Crystal, Space group, Theory, "Average lattice thermal conductivity κ_L at 300 K without isotope scattering (Boltzmann transport equation, r2SCAN) [W m-1 K-1]"
C₆H₄AgN₃O₃, "P-1, triclinic", ML-r²SCAN, 1.18
Pd3ZrO8, I-42m, ML-r²SCAN, 15.4